- Ca2TiSnGe2O10 (P-1), F-for-O substitution: ML-DD-RSH-CAM (remark: further charges may be stable) transition level above valence band (+1/0) 4.8 eV
- LaAsS (P21/m), neutral S vacancy, S-rich chemical potentials: ML-r2SCAN+rVV10 formation energy 4.3 eV
- MgSc2Se4 (Fd-3m), Co-for-Mg substitution, at the allowed chemical potentials that minimize its formation energy: ML-r2SCAN with HSE06 band edges (remark: further charges may be stable) formation energy with Fermi level in mid gap 0.2 eV
- ZrPtGe (F-43m): ML-r2SCAN+rVV10 bulk modulus 163 GPa
- ZnGaON (Pca21), Al-for-N substitution: ML-DFT-HSE06 (remark: further charges may be stable) transition level above valence band (+1/0) 2.2 eV
- SrGeO3 (Pnma), interstitial Cl atom: an ML model of the study of a defect (r2SCAN, against HSE06's band edges) (remark: further charges may be stable) defect's formation energy in mid-gap, under the growth that favours it 7.2 eV
- Cs35LaBr14N8 (C2), (001) surface, from the bulk band edges: ML-DFT-r2SCAN ionization potential 1.9 eV
- HfV (Fm-3m), (100) surface plane: ML-RPBE adsorption energy of H by RPBE -0.7 eV